A machine-learned model estimated all of the following values to approximate the stated functional; they are not calculations or measurements. Some random noise has been added.

Turning to a single Ag atom replacing Hf next to the O vacancy in hafnon, HfSiO4, the ML-HSE06 pair binding energy (neutral charge states, negative if unbound) amounts to 6.08 eV.
Q: What is the ML-r2SCAN segregation energy per dopant atom for substitutional B on the Ge site at the plane of contact between CoSi and Ge(001) (remark: an idealized interface)? A: about -0.27 eV.
With ML-r2SCAN, the segregation energy (energy change on moving the dopant from inside the semiconductor to its most stable interface site) for an interstitial Mn atom in the interfacial region of Ca (fcc)/SiGe(110) (remark: an idealized interface) is about -0.91 eV.
If you need the pair dissociation energy (energy needed to split the neutral pair into isolated neutral defects) for the 1NN complex of Zn at a site normally held by Al with interstitial Zn in wurtzite AlN, ML-HSE06 gives 4.9 eV.
Entry for a complex of the Pt interstitial and an extra B atom between lattice sites at nearest-neighbour separation in Sc2O3: ML-HSE06 association energy (energy released on pairing, with all species neutral) = about 2.2 eV.
We consider the Hf vacancy immediately neighbouring a single In atom replacing Si in HfSiO4, for which the ML-HSE06 neutral-pair binding energy is 2.06 eV.
For the nearest-neighbour pair of the Sb_N substitutional defect and one Sr atom in place of a host Ga atom in wurtzite GaN (remark: all defects neutral), the defect-pair binding energy expected from ML-HSE06 is 0.08 eV.
Density functional theory with ML-r2SCAN puts the dopant segregation energy (positive if the dopant prefers the semiconductor interior to every interface site) for an interface between Hf3Si2 and Si(111) containing one Mn atom in an interstitial position (remark: an idealized interface) at -2.6 eV.
ML-r2SCAN | Hf5Si3 on Si(111) with interstitial F at the interface (remark: an idealized interface) | segregation energy | about -0.54 eV
We report the ML-r2SCAN relaxed work of adhesion for Mo(110) on orthorhombic perovskite-type LaScO3(010) with N at an areal density of 13.8 nm^-2 where the two meet (remark: not checked against measurements) as 0.5 J/m².
What does ML-HSE06 give for the binding energy (cost of moving the two defects far apart, all species neutral) of the Ca_Ge substitutional defect and substitutional Zr on the Si site in adjacent positions in the SiGe lattice? about 2.65 eV.
